Estimates, from a fitted model

Columns: ML-estimated elastic constant c12 [GPa]; ML-estimated Youngs modulus [gigapascals]; ML-estimated polycrystalline shear modulus [gigapascals]
NdSc3B4S12 = 48.8 67 25.8
TiW2O8 (titanium tungsten oxide) = 74 90 33.2
KNaCl2 (Fm-3m) = 10.6 29.2 11.8
ZrTeO4 = 33.7 96 37.4
YNi2B2O = 125 241 92
LaSbO4 = 69 128 49.3
CsRbCl2 (cesium rubidium chloride) (Fm-3m) = 7.1 19.7 7.6
Cr4Cu3S9 = 64 93 37.0
C0.05S0.95 (P3121) = 6.3 14.9 5.8
K10Na3Ir2Au3Br30 = 10.4 15.8 6.0
InFe2Mo intermetallic = 129 177 66
ClO2 = 6.7 17.8 7.0
Er4Ga2S6Te3 = 29.1 65 25.0
Nb0.02Ta0.98C0.96 (niobium tantalum carbide) = 131 510 221
NaAl0.25Fe0.75O2.06 (sodium aluminum iron oxide) = 67 97 37.1
Cs6Pt3WCl24 (cesium platinum tungsten chloride) = 8.0 14.9 5.8
Cs8TiPt3Cl24 (cesium titanium platinum chloride) = 7.9 16.3 6.4
Sm2Ge2O7 = 88 154 57
Rb2BiAgCl6 (rubidium bismuth silver chloride) = 20.9 23.1 8.8
RbPrMnP2 (rubidium praseodymium manganese phosphide) = 24.7 62 24.8
Rb2Li2BiBr7 = 11.1 18.7 7.4
Ti0.04V0.96 = 125 103 42.4
MoFeY intermetallic = 77 113 41.3
Na2SCl6 = 10.5 19.3 7.4
Ti3SnO8 (titanium tin oxide) = 173 272 104
Fe1.14Co2.86 = 153 200 77
YbSe6 (ytterbium selenide) = 8.4 28.9 11.1
LuCo2B2C = 156 217 82
CrHgCl4 (chromium mercury chloride) = 17.6 26.0 9.9
Mo0.12W1.88 intermetallic = 204 402 162
RbSrF3 (rubidium strontium fluoride) = 21.0 55 21.8
Cs7Cr4I19 (cesium chromium iodide) = 8.5 14.9 5.8